tetragonal Mg2Ge2As3P (I-42d) by ML-HSE06 => electronic permittivity 9.1
rhombohedral In2Be3S6 (R3) by ML-HSE06 => electronic permittivity 5.23
tetragonal NaCsS (P4/nmm) by ML-HSE06 => electronic permittivity 3.52
Sr4(CN2)N2 (P63/m) by ML-HSE06 => electronic permittivity 4.60